{"formula": "a-WO₃–SiO₂ (75 mol% WO₃, 25 mol% SiO₂)", "xc": "ML-r2SCAN+rVV10", "remark": "a learned potential made the glass", "density [g/cc]": 4.72}
{"formula": "AlPO₄ (101̄2) (berlinite type)/CuPd (110) interface", "xc": "ML-r2SCAN+rVV10 with HSE06 band edges", "n-SBH [eV]": 3.23}
{"formula": "BaTi3Al6Ga2CuAu", "sg": "P1", "xc": "ML-r2SCAN", "electron-phonon resistivity at 300 K [μΩ·cm]": 43.3}
{"formula": "orthorhombic BiY₇O₁₂", "sg": "I2₁2₁2₁, no. 24", "case": "Bi–Y antisite pair, charge: 0", "xc": "ML-r2SCAN", "formation energy of a pair of neighbouring anti-site defects [eV]": 0.18}